Rough figures, taken from calculations and perturbed at random.

Note that the approximate r2SCAN+rVV10 with HSE06 band edges valence offset (film less substrate) for AlGaN₂ (010) [wurtzite (10-10)] on AgInO₂ (01-12) is about -0.9 eV.
For a system consisting of PbTiO3/AgTaO3 on SrTiO3(001) (remark: this method failed a lab check: barrier for electrons), the approximate dielectric-dependent hybrid + spin-orbit coupling electron barrier from the first layer into the second is about 0.09 eV.
We report the approximate hybrid DFT (HSE06) segregation energy (from the interior of GaAs) for As- or P-site N at the In₀.₅Ga₀.₅P-on-GaAs(001) interface (at a coverage of 1.56 × 10¹⁴ atoms cm⁻²) as -0.20 eV.
When Fe in place of Ga or In at the interface of In0.5Ga0.5As on InP(001) (1.43×10¹⁴ per cm²) is treated with approximate hybrid DFT (HSE06), the segregation energy (from the interior of In0.5Ga0.5As) is -0.11 eV.
The electron barrier that approximate r2SCAN+rVV10 with HSE06 band edges assigns to In (110)/rhombohedral LaAlO₃ (01-12) (remark: this method failed a lab check: a barrier's change between two metals on one substrate) is about 1.74 eV.
With exchange and correlation described by approximate hybrid DFT (HSE06), the binding energy (positive if they attract) (between neutral defects) for the (Sr_{La} + Hᵢ) complex in hexagonal lanthanum(III) oxide (P-3m1) is 4.62 eV.
Question: For the (Ge_{Si} + Kᵢ) complex in α-quartz silicon(IV) oxide (P3₂21) (remark: the host may rearrange around Ge_Si–K_i(-1); the host may rearrange around K_i(-1)), what is the binding energy (positive if they attract) (Ge_Si(0) + K_i(-1) → Ge_Si–K_i(-1)) in approximate DFT (r2SCAN)? Answer: about 2.63 eV.
The approximate hybrid DFT (HSE06) result for the binding energy (positive if they attract) (between neutral defects) of the (W_{Hf} + Y_{Hf}) complex in HfZrO₄ (hafnium zirconate) (Pc, atomically ordered alloy) is about 2.83 eV.
